# Learned estimates of DFT results

ML-r2SCAN run on amorphous barium zirconium hafnium oxide (Ba0.8Zr0.12Hf0.08O1.2) (remark: a learned potential made the glass) finished: dielectric constant κ (static) = 17.5
ML-r2SCAN run on amorphous zinc indium tin gallium oxide (In/(Zn+In+Sn+Ga) = 0.09, Sn/(Zn+In+Sn+Ga) = 0.09, Ga/(Zn+In+Sn+Ga) = 0.08) (remark: a learned potential made the glass) finished: dielectric constant κ (static) = 13.3